Learned estimates of DFT results for known or invented materials

Formula & Symmetry & Functional & Result \\
\hline
silver aluminum tin telluride AgAlSnTe$_4$ & I-4 & ML-r²SCAN and r²SCAN+rVV10 & electronic permittivity 9.7 \\
barium tungsten oxide Ba$_3$W$_2$O$_9$ & P6$_3$/mmc & ML-r²SCAN+U & electronic permittivity 4.00 \\
Ac2RuO5 & I4/m & ML-r2SCAN meta-GGA & electronic permittivity by r2SCAN 5.69 \\
K3Bi(BO3)2 & Pnnm & ML-HSE06 hybrid DFT & electronic permittivity 2.83 \\
NaBr·H$_2$O & Cmcm & ML-HSE06 hybrid DFT & electronic permittivity 2.51 \\
Ga$_6$In$_2$Al$_2$Sr$_9$P$_{16}$ & C2/c & ML-r2SCAN meta-GGA & electronic permittivity 8.6 \\
CeSO$_5$H & P3$_1$21 & ML-HSE06, on the structure from r²SCAN+U & electronic permittivity 2.88 \\
C$_2$H$_{14}$N$_6$O$_6$P$_2$Zn & Fdd2 & ML-HSE06 hybrid DFT & electronic permittivity 2.42 \\
strontium nickel tin oxide Sr$_2$NiSnO$_4$ & I-42d & ML-r2SCAN meta-GGA & electronic permittivity 5.38 \\
Zn$_2$Ge$_9$Te$_3$O$_{20}$ & P2$_1$/m & ML-r²SCAN+U and HSE06 & electronic permittivity 3.52 \\
PrSbO$_4$ & P2$_1$/c & ML-HSE06 hybrid DFT & electronic permittivity 3.81 \\
barium tantalum niobium oxide BaTaNbO$_6$ & P6$_3$ & ML-r2SCAN meta-GGA & electronic permittivity 3.84 \\